Values estimated by a neural network (not first-principles results).

When RaSiO3 (P2_12_12_1, orthorhombic) is calculated with ML-r²SCAN, the optical dielectric constant is 2.89. When Rb2YBiTe4 (I4, tetragonal) is calculated with ML-r2SCAN+rVV10 and PBEsol+U, the optical dielectric constant is 9.1. We ran ML-HSE06 on Rb2Tc3Se6 (C2/c) and found that its optical dielectric constant is 8.2. We ran ML-r²SCAN on RbNa2Ga2(BO3)3 (P2/c, monoclinic) and found that its optical dielectric constant is 2.54. When Li2HgSnSe4 (Pc, monoclinic) is calculated with ML-HSE06, the optical dielectric constant is 5.69. We ran ML-HSE06 on ordered BeTe0.6Se0.4 (I-4m2, tetragonal) and found that its optical dielectric constant is 6.29. We ran ML-HSE06 on Sr3Fe4Ge6B2O24 (P2/c, monoclinic) and found that its optical dielectric constant is 3.35. We ran ML-r²SCAN on Li2Ba3Cd2Te6 (R-3m, rhombohedral) and found that its optical dielectric constant is 6.02. We ran ML-HSE06 on ZrP2O7 (C2/c) and found that its optical dielectric constant is 2.79. When Na2Co(SeO3)2 (C2/m) is calculated with ML-HSE06, the optical dielectric constant is 3.09. We ran ML-r2SCAN+U and HSE06 on NaP2O7 (C2/c, monoclinic) and found that its optical dielectric constant is 2.37. When Nd6O7Se2 (P2/m) is calculated with ML-r2SCANh, the optical dielectric constant is 4.81.